Estimates, from a fitted model

As a reference point, Er5Ga2.92Ge0.08 (space group P6_3/mcm, No. 193) has an ML-estimated c-axis length of 5.010 angstroms.
In the case of Tb6Zr6SiO23, the room-temperature ML-estimated C_44 is 71 GPa.
Typical value at room temperature, ML-estimated atomic volume of RbBr2: 38.0 Å³
ML-estimated stiffness coefficient C12 of HfCu2Ge is 160 GPa at RT.
What's the ML-estimated coefficient of linear thermal expansion of BiCClO3? It's 28.3 ×10⁻⁶ K⁻¹.
Just to confirm, the room-temperature ML-estimated thermal conductivity of Rb2SeBr6 is 0.52 W/m·K.
Typical value at room temperature, ML-estimated atomic volume of LaP5O14: 13.86 Å³
Actually the ML-estimated refractive index of Si2GaHO6 is 1.63.